ML estimates (not calculations).

crystal, theory, shortest distance across [Å]
monoclinic Ta2O5 (110) grown on cubic CaO (100), ML-r2SCAN+rVV10, 2.00
cubic CoSi2 (111) grown on sillenite Bi12SiO20 (100), ML-r2SCAN+rVV10, 1.63
tetragonal Nb5Te4 (110) grown on ferroelectric orthorhombic ZrO2 (100), ML-r2SCAN+rVV10, 2.13
hexagonal Hf (0001) grown on orthorhombic BaMgF4 (010), ML-r2SCAN+rVV10, 2.19
tetragonal W5Si3 (110) grown on hexagonal CdS (0001)A, ML-r2SCAN+rVV10, 2.34
tetragonal CuAu (101) grown on cubic ZnSe (110), ML-r2SCAN+rVV10, 2.43
cubic ZnS (110) grown on cubic GeTe (111), ML-r2SCAN+rVV10, 2.54
orthorhombic Sr3As4 (010) grown on orthorhombic TiGe2 (010), ML-r2SCAN+rVV10, 2.51
fcc Ni (100) grown on cubic ScPdSb (110), ML-r2SCAN+rVV10, 2.46
orthorhombic CaZrO3 (100) grown on fcc Au (110), ML-r2SCAN+rVV10, 2.18
"trigonal Li2ZrF6 (10-10) grown on tetragonal CuGaSe2 (101), lattice match 2", ML-r2SCAN+rVV10, 2.21
columbite CaNb2O6 (010) grown on orthorhombic MgSiN2 (010), ML-r2SCAN+rVV10, 1.71
hexagonal CdS (10-10) grown on zinc-blende ZnTe (110), ML-r2SCAN+rVV10, 2.35
Pm-3m PrHg(100) on Pm-3m KZnF3(110), ML-r2SCAN+rVV10, 2.34
orthorhombic Ni3B (011) grown on GeAsTe (001) [Pnna], ML-r2SCAN+rVV10, 2.24
tetragonal InGaP2 (112) [zincblende (110)] grown on cubic Li2S (110), ML-r2SCAN+rVV10, 2.44
cubic K2Se (110) grown on fcc Au (100), ML-r2SCAN+rVV10, 2.62
rhombohedral Y2C (10-14) grown on cubic Mg2Sn (111), ML-r2SCAN+rVV10, 2.24
Fdd2 Ba3P4(110) on I-42m Cu2ZnGeSe4(001), ML-r2SCAN+rVV10, 2.22
Im-3m Li(110) on P4/mmm PdHg(111), ML-r2SCAN+rVV10, 2.49
cubic Laves phase PrPt2 (111) grown on tetragonal VNi3 (112), ML-r2SCAN+rVV10, 2.47
bcc Ta (110) grown on trigonal ZrSe2 (0001), ML-r2SCAN+rVV10, 2.55
P63mc ZnO(11-20) on F-43m ZnSe(110), ML-r2SCAN+rVV10, 1.99
cubic BaNbO3 (100) grown on tetragonal Zr3GeO8 (101), ML-r2SCAN+rVV10, 1.99